compound  theory  remark  interfacial work of separation [J m⁻²]
Pd2Ge(10-11) (P-62m) grown on RbDyS2(0001) (R-3m)  ML-r2SCAN+rVV10  this method failed a lab check  0.41
Pd7Se4(100) (P21212) grown on boron nitride (110) (F-43m)  ML-r2SCAN+rVV10  this method failed a lab check  0.97
Fm-3m Ni(111) on Fm-3m NaH(100)  ML-r2SCAN+rVV10  this method failed a lab check  1.06
Cu6Sn5(001) (C2/c) grown on magnesium metavanadate (001) (C2/m)  ML-r2SCAN+rVV10  this method failed a lab check  0.63
sodium oxide (110) (Fm-3m) grown on germanium(100) (Fd-3m)  ML-r2SCAN+rVV10  this method failed a lab check  1.37
vanadium aluminum carbide (0001) (P63/mmc) grown on copper tungsten sulfide (001) (I-42m)  ML-r2SCAN+rVV10  this method failed a lab check  2.55
Ho2O2Se(0001) (P-3m1) grown on sodium phosphide (10-10) (P63/mmc)  ML-r2SCAN+rVV10  this method failed a lab check  0.43
P63/mmc WSe2(0001) on P3121 B2O3(01-11)  ML-r2SCAN+rVV10  this method failed a lab check  0.23